Surrogate-model predictions

## m-ZrO2, Ba on Zr's site next to Fe on Zr's site
surrogate HSE06 results
defect-pair binding energy for Ba_Zr(0) + Fe_Zr(+1) → Ba_Zr–Fe_Zr(+1): 0.91 eV

## wurtzite GaN (P63mc), nearest-neighbor pair of an Y_Ga substitution and an arsenic atom occupying a nitrogen site
ML-HSE06 results
binding energy when E_F lies at mid-gap: -0.37 eV